A fitted model's guesses for materials that may not exist.

- Y2Ir3Pd2B4 in Fmmm, No. 69: ML-r2SCAN meta-GGA plasma frequency 3.24 eV
- β-W, dilute Si impurity: ML-r2SCAN meta-GGA heat of solution from its element 0.19 eV
- TlAsO2F2 in P31m, No. 157: ML-r2SCAN meta-GGA electronic permittivity by r2SCAN 3.04
- Ge3MoN4 in P-6, No. 174, Mo/Ge site exchange, charge: 0: ML-r2SCAN meta-GGA energy to exchange two nearby atoms 3.66 eV
- Sc5Zn6Cu3Ni4 in C2/m: ML-r2SCAN meta-GGA bulk modulus 110 GPa
- Rb10Mg2Zn3Pb5S20 in I-42m, No. 121: ML-r2SCAN meta-GGA shear modulus 12.5 GPa
- CsNaPbCl6 in P312, No. 149: ML-r2SCAN+rVV10 hole mass 16.5 m_e
- Hf3PdSb7 in Pnma, No. 62: ML-r2SCAN meta-GGA estimated band gap 0.00 eV
- amorphous As62Sc26Mg7Ta5 oxynitride with 23% N: ML-r2SCAN meta-GGA (remark: a learned potential made the glass) estimated gap with tail states 2.81 eV
- Si0.65625Ge0.34375/Si0.0625Ge0.90625Sn0.03125 interface, (001) orientation, at the in-plane lattice constant of Si0.5Ge0.5: ML-HSE06 + SOC (remark: this method failed a lab check) hole barrier from the first layer into the second -0.63 eV
- Ba2ThTiO6 in R-3, No. 148: ML-r2SCAN and HSE06 electronic permittivity 4.41
- Al5As3Se3 in Pmm2, No. 25, (132) surface plane: ML-r2SCAN meta-GGA surface energy 0.72 J/m²